{"formula": "Ca2NpO3N", "sg": "Immm, No. 71", "xc": "ML-r²SCAN", "mean electron effective mass [m_e]": 4.0}
{"formula": "Tl3In2Si3Se11", "sg": "Pmmm, No. 47", "xc": "ML-r²SCAN", "formation energy [eV/atom]": -0.54}
{"formula": "Sr4Zn4Ga2Te4S5", "sg": "C2/m", "xc": "ML-r²SCAN", "electronic permittivity": 6.89}
{"formula": "ZrRuSi contact on F-terminated diamond(111)", "xc": "ML-r2SCAN with HSE06 band edges", "remark": "this method failed a lab check", "electron barrier [eV]": 0.63}
{"formula": "I4/mmm Mn2Au(001) on Cm ScAl3N4(010) [wurtzite (11-20)]", "xc": "ML-r2SCAN+rVV10 with HSE06 band edges", "remark": "this method failed a lab check", "electron barrier [eV]": 2.23}
{"formula": "MnAu6Zn5 intermetallic", "sg": "P2/m, No. 10", "xc": "ML-r²SCAN", "bulk modulus [GPa]": 131}
{"formula": "K8BeTe3Se5", "sg": "C2/m, No. 12", "xc": "ML-r2SCAN+rVV10", "shear modulus [GPa]": 9.4}
{"formula": "Ni29Ga5P5 (nickel gallium phosphide)", "sg": "Pmmm, No. 47", "case": "(001) surface plane", "xc": "ML-r²SCAN", "work function [eV]": 4.97}
{"formula": "Al(100)–single-layer ZrS3 interface", "xc": "ML-r2SCAN+rVV10 with HSE06 band edges", "remark": "this method failed a lab check", "electron barrier [eV]": 0.11}
{"formula": "Ca4Mg8Zn3Sb10 (calcium magnesium zinc antimonide)", "sg": "Cmc21, No. 36", "case": "(100) surface plane, from the bulk band edges", "xc": "ML-HSE06", "ionization energy [eV]": 4.37}
{"formula": "Cs3Ac3PaS8", "sg": "R-3m", "case": "(10-11) surface", "xc": "ML-r2SCAN+rVV10", "ionization energy [eV]": 2.47}
{"formula": "K2CdSiTe4", "sg": "I-42m, No. 121", "xc": "ML-r2SCAN+rVV10", "mean electron effective mass [m_e]": 0.36}